Ga$_{4}$Y$_{2}$Sr$_{6}$O$_{15}$ (space group C2), Li-for-Sr substitution ($\mathrm{Li_{Sr}}$)
functional: ML-r2SCAN with HSE06 band edges
remark: further charges may be stable
acceptor ionization energy (0/-): 1.29 eV

Al$_{3}$BiAs$_{4}$ (space group P$\bar{4}$3m), As antisite on the Bi site ($\mathrm{As_{Bi}}$)
functional: ML-HSE06 hybrid DFT
remark: further charges may be stable
acceptor ionization energy (0/-): 1.16 eV